{"compound": "HgS", "space_group": "R-3", "method": "ML-r²SCAN", "optical dielectric constant calculated with r2SCAN": 7.3}